Estimates, from a fitted model

# ML-estimated band gap [eV]
Tl₂Cu₂Ge₀.₁Sn₀.₉Se₄: 1.1
Cs2AgBi0.32Sb0.68Br6: 2.1
Ag0.32Gd0.08Bi1.92Se3: 0.66
Ca₂O₁₆Ti₇: 3.3
AsCu₃S₃Se: 1.1
Ge₂KS₆Sb: 2.5
Y₃W₀.₉S₀.₁Br₃O₆: 3.3
Sc₀.₄Lu₁.₆Se₂.₇₃S₀.₂₇: 1.6
BiOPZn: 0.75
Mn₃Rb₂S₄ (Fmmm, no. 69): 2.6
O0.05Te0.95 (P3121): 0.40
Mg₂.₂Zn₀.₈N₂: 2.2
InSb₀.₉₆Bi₀.₀₄: 0.17
CsGeLaO₄: 5.4
SiPbS3: 2.6
KZn₂Ga₀.₄B₀.₆Br₂O₃: 5.6